Estimated by a model fitted to DFT

We ran ML-predicted hybrid DFT (HSE06) on a P–Ta defect pair (PO–TaHf) in monoclinic HfO2 (P2_1/c) and found that its binding energy (positive if they attract) (P_O(+3) + Ta_Hf(+1) → P_O–Ta_Hf(+4)) is -0.37 eV.